- ThS2 [R-3m], Th vacancy, in the growth that favours it most: ML-r2SCAN+rVV10 with HSE06 band edges (remark: further charges may be stable) formation energy with Fermi level in mid gap 3.08 eV